Estimated by a model fitted to DFT

wurtzite GaN, vacancy of Ga next to a vacancy of Ga
functional: estimated HSE06
remark: shallow levels aren't counted
+1/0 charge-state transition energy above the VBM: 0.5 eV

zinc-blende GaAs (F-43m), Ga_As substitutional defect with a single Al atom replacing Ga as its nearest neighbour
functional: surrogate HSE06
charge-neutral pair binding energy: 0.23 eV

rutile SnO2 (P42/mnm), K at an interstitial site as a nearest neighbour of one H atom in an interstitial position
functional: surrogate HSE06
binding energy (positive if they attract) (Fermi level at the valence band's top): -0.2 eV

bixbyite In2O3, N on the O sublattice directly beside substitutional Si on the O site
functional: estimated HSE06
neutral complex dissociation energy: 2.29 eV

BeO, mobile interstitial P carrying total charge +5, wurtzite
functional: ML-predicted HSE06
kinetic barrier to long-range diffusion: 3.57 eV

cubic BN, interstitial F next to interstitial H
functional: estimated HSE06
binding energy at E_F = the valence band's top: 0.13 eV

cubic GaSb, complex of an Al atom occupying a Ga site and W in place of one Ga atom
functional: ML-HSE06
remark: shallow levels aren't counted
E(+1/0) − E_VBM: 0.5 eV

HfZrO4 (Pc), complex of Co at an interstitial site and Ti occupying one Hf site at nearest-neighbour separation, an ordered alloy
functional: ML-estimated HSE06
binding energy of the pair in charge state +2: 0.36 eV